Neural-network predictions

Calculations on the (110) surface of ZrAg4Pd [P4/mmm] with ML-r2SCAN yield a work function of 4.3 eV.
With ML-r2SCAN, we obtain for the (100) surface of AgHg2BS4 [Fdd2] a surface energy of 0.2 J/m².
With ML-r2SCAN, we obtain for amorphous SiO2/HfO2 with an oxide layer of 75% Tb and 25% Tc (remark: a learned potential made the glass; this method failed a lab check; the HfO2 is largely crystalline) a threshold shift of -0.35 V.
With ML-r2SCAN+rVV10, we obtain for AuZn (110) (Pm-3m) on a barium zirconate (100) (Pm-3m) substrate (remark: this method failed a lab check) a work of separation of 1.1 J/m².